Estimated by a model fitted to DFT

Q: What does ML-estimated HSE06 give for Ca on Cu's site next to S on O's site in Cu2O in Pn-3m (remark: shallow levels aren't counted)?
A: The (+/-) thermodynamic transition level below the conduction band edge is 0.25 eV.

Task: estimate the surrogate HSE06 result for the (Sr$_\text{La}$ + Mg$_\text{La}$) complex in A-type lanthanum oxide (remark: shallow levels aren't counted).
Answer: (0/2-) thermodynamic transition level below the conduction band edge 4.3 eV

Task: estimate the ML-estimated HSE06 result for the (Cu$_\text{i}$ + Na$_\text{Ge}$) complex in rutile germanium dioxide in P4$_{2}$/mnm, No. 136.
Answer: binding energy of the complex for (Na$_\text{Ge}$-Cu$_\text{i}$)$^{+}$ from Na$_\text{Ge}^{-}$ + Cu$_\text{i}^{2+}$ (positive means attraction) 2.14 eV

Task: estimate the ML-estimated HSE06 result for the Nb–vacancy pair moving on the C sublattice in cubic carbon in Fd-3m, No. 227 (diamond-cubic, -1 charge state).
Answer: migration barrier 9.45 eV

Q: What does estimated HSE06 give for Mg on Hf's site next to interstitial Mn in HfO2 in Pca21 (remark: shallow levels aren't counted)?
A: The (-/2-) thermodynamic transition level below the conduction band edge is 1.85 eV.

Task: estimate the ML-estimated HSE06 result for the (O$_\text{i}$ + F$_\text{O}$) complex in bixbyite indium oxide in Ia-3, No. 206.
Answer: binding energy of the complex for (F$_\text{O}$-O$_\text{i}$)$^{2+}$ from F$_\text{O}^{+}$ + O$_\text{i}^{+}$ (positive means attraction) -0.33 eV

Q: What does surrogate HSE06 give for the (Be$_\text{i}$ + V$_\text{Ge}$) complex in zinc-blende SiGe (an ordered alloy)?
A: The binding energy of the complex for (V$_\text{Ge}$-Be$_\text{i}$)$^{2-}$ from V$_\text{Ge}^{2-}$ + Be$_\text{i}^{0}$ (positive means attraction) is 2.28 eV.

Task: estimate the ML-predicted HSE06 result for the (Li$_\text{i}$ + W$_\text{Ga}$) complex in zinc-blende gallium arsenide.
Answer: binding energy of the complex for (W$_\text{Ga}$-Li$_\text{i}$)$^{3+}$ from W$_\text{Ga}^{2+}$ + Li$_\text{i}^{+}$ (positive means attraction) -0.54 eV

Task: estimate the surrogate HSE06 result for the (P$_\text{Al}$ + Ga$_\text{Al}$) complex in theta-alumina (remark: shallow levels aren't counted).
Answer: (2+/0) thermodynamic transition level below the conduction band edge 2.25 eV

Task: estimate the ML-predicted HSE06 result for P on Zr's site next to Te on O's site in HfZrO4 in Pc (an ordered alloy).
Answer: binding energy of the complex for (P$_\text{Zr}$-Te$_\text{O}$)$^{3+}$ from P$_\text{Zr}^{+}$ + Te$_\text{O}^{2+}$ (positive means attraction) 1.61 eV

Q: What does surrogate HSE06 give for the Se–vacancy pair moving on the N sublattice in cubic boron nitride in F-43m, No. 216 (zinc-blende, -2 charge state)?
A: The migration barrier is 7.52 eV.

Q: What does estimated HSE06 give for the (Li$_\text{i}$ + As$_\text{O}$) complex in zincite (zinc oxide)?
A: The binding energy of the complex for Fermi energy at mid-gap (positive means attraction) is 0.52 eV.

Task: estimate the ML-estimated HSE06 result for Ni on Be's site next to a vacancy of O in wurtzite BeO in P63mc (remark: shallow levels aren't counted).
Answer: (0/-) thermodynamic transition level above the valence band edge 6.04 eV

Task: estimate the estimated HSE06 result for the I–vacancy pair moving on the O sublattice in trigonal silica in P3$_{2}$21, No. 154 (α-quartz, +3 charge state).
Answer: migration barrier 3.92 eV

Task: estimate the ML-estimated HSE06 result for the (Ge$_\text{Si}$ + As$_\text{O}$) complex in sinoite (disilicon dinitride oxide) (remark: shallow levels aren't counted).
Answer: (2+/+) thermodynamic transition level above the valence band edge 0.61 eV

Task: estimate the ML-estimated HSE06 result for the (Ni$_\text{In}$ + Be$_\text{In}$) complex in zinc-blende indium phosphide.
Answer: binding energy of the complex for (Be$_\text{In}$-Ni$_\text{In}$)$^{-}$ from Be$_\text{In}^{-}$ + Ni$_\text{In}^{0}$ (positive means attraction) 0.06 eV